Surrogate-model predictions

{"compound": "wurtzite ZnO", "space_group": "P63mc, #186", "system": "Re–Li defect pair (Re_Zn–Li_i)", "method": "ML-estimated DFT-HSE06", "remark": "shallow levels aren't counted", "transition level below conduction band (+2/+1) [eV]": 0.07}
{"compound": "beta-SiC", "system": "Be–S defect pair (Be_Si–S_C)", "method": "ML-DFT-HSE06", "binding energy (positive if they attract) (Be_Si(-1) + S_C(+2) → Be_Si–S_C(+1)) [eV]": 2.07}
{"compound": "orthorhombic HfO2", "space_group": "Pca21, #29", "system": "Ni–O defect pair (Ni_i–O_i)", "method": "estimated DFT-HSE06", "binding energy (positive if they attract) (Ni_i(+1) + O_i(-2) → Ni_i–O_i(-1)) [eV]": 0.81}
{"compound": "diamond cubic Si", "space_group": "Fd-3m, #227", "system": "H–Li defect pair (H_i–Li_i)", "method": "estimated DFT-HSE06", "remark": "shallow levels aren't counted", "transition level above valence band (+2/0) [eV]": 0.09}
{"compound": "InGaZnO4", "space_group": "P2/m", "system": "Ba on In's site next to Sn on Ga's site, an ordered alloy", "method": "surrogate DFT-HSE06", "binding energy (positive if they attract) (between neutral defects) [eV]": 2.55}
{"compound": "zincblende InP", "system": "B–P defect pair (B_In–P_In)", "method": "ML-DFT-HSE06", "binding energy (positive if they attract) (Fermi level at mid-gap) [eV]": 0.02}
{"compound": "cubic diamond (C)", "system": "B–H defect pair (B_C–H_i)", "method": "surrogate DFT-HSE06", "binding energy (positive if they attract) (B_C(-1) + H_i(-1) → B_C–H_i(-2)) [eV]": -1.33}
{"compound": "alpha-Al2O3", "space_group": "R-3c, #167", "system": "Se–F defect pair (Se_O–F_i)", "method": "ML-estimated DFT-HSE06", "remark": "shallow levels aren't counted", "transition level below conduction band (+2/+1) [eV]": 6.89}
{"compound": "tetragonal SrTiO3", "space_group": "I4/mcm", "system": "Zn on Ti's site next to interstitial vanadium (V, which isn't a vacancy)", "method": "ML-DFT-HSE06", "remark": "shallow levels aren't counted", "transition level above valence band (-1/-2) [eV]": 3.13}
{"compound": "wurtzite GaN", "space_group": "P63mc, #186", "system": "Mg–Re defect pair (Mg_Ga–Re_Ga)", "method": "ML-predicted DFT-HSE06", "binding energy (positive if they attract) (between neutral defects) [eV]": 3.03}
{"compound": "zincblende GaAs", "space_group": "F-43m, #216", "system": "P–S defect pair (P_As–S_As)", "method": "ML-predicted DFT-HSE06", "binding energy (positive if they attract) (P_As(0) + S_As(+1) → P_As–S_As(+1)) [eV]": -0.01}
{"compound": "c-In2O3", "system": "Mo–Sb defect pair (Mo_In–Sb_In)", "method": "estimated DFT-HSE06", "binding energy (positive if they attract) (Mo_In(+3) + Sb_In(+2) → Mo_In–Sb_In(+5)) [eV]": -1.88}
{"compound": "monoclinic ZrO2", "space_group": "P21/c", "system": "Mg on Zr's site next to interstitial vanadium (V, which isn't a vacancy)", "method": "surrogate DFT-HSE06", "binding energy (positive if they attract) (Mg_Zr(-2) + vanadium_i(+3) → Mg_Zr–vanadium_i(+1)) [eV]": 2.3}
{"compound": "monoclinic ordered Hf0.5Zr0.5O2", "space_group": "Pc, #7", "system": "As–Ti defect pair (As_O–Ti_Hf), long-range-ordered alloy", "method": "ML-DFT-HSE06", "binding energy (positive if they attract) (As_O(-1) + Ti_Hf(-2) → As_O–Ti_Hf(-3)) [eV]": 0.04}
{"compound": "3C-GaP", "system": "Se–Si defect pair (Se_P–Si_Ga)", "method": "ML-estimated DFT-HSE06", "binding energy (positive if they attract) (between neutral defects) [eV]": -0.17}
{"compound": "B1 MgO", "system": "Zr–Cl defect pair (Zr_Mg–Cl_i)", "method": "surrogate DFT-HSE06", "binding energy (positive if they attract) (Zr_Mg(+2) + Cl_i(-1) → Zr_Mg–Cl_i(+1)) [eV]": 1.45}
{"compound": "diamond-cubic Ge", "system": "Si interstitial migration, neutral", "method": "ML-estimated DFT-HSE06", "migration barrier [eV]": 0.69}
{"compound": "rutile GeO2", "space_group": "P42/mnm", "system": "Lu on Ge's site next to interstitial O", "method": "ML-estimated DFT-HSE06", "remark": "shallow levels aren't counted", "transition level above valence band (+1/0) [eV]": 0.62}
{"compound": "zincblende CdTe", "system": "S interstitial migration, neutral", "method": "ML-estimated DFT-r2SCAN", "migration barrier [eV]": 0.55}
{"compound": "α-quartz SiO2", "system": "P–H defect pair (P_Si–H_i)", "method": "ML-DFT-HSE06", "binding energy (positive if they attract) (Fermi level at the conduction band's bottom) [eV]": 0.09}
{"compound": "zincblende ZnS", "system": "migration of the Zr_Zn–V_Zn pair, neutral", "method": "estimated DFT-HSE06", "migration barrier [eV]": 1.72}
{"compound": "monoclinic Ga2O3", "system": "Li–O defect pair (Li_Ga–O_i)", "method": "estimated DFT-HSE06", "binding energy (positive if they attract) (between neutral defects) [eV]": 2.1}
{"compound": "2H-MoS2", "space_group": "P63/mmc", "system": "Ti on Mo's site next to interstitial Co", "method": "ML-predicted DFT-HSE06", "binding energy (positive if they attract) (between neutral defects) [eV]": 1.75}
{"compound": "wurtzite AlN", "system": "Mn–Li defect pair (Mn_Al–Li_i)", "method": "ML-DFT-HSE06", "binding energy (positive if they attract) (Mn_Al(-1) + Li_i(+1) + e⁻ → Mn_Al–Li_i(-1)) [eV]": 0.97}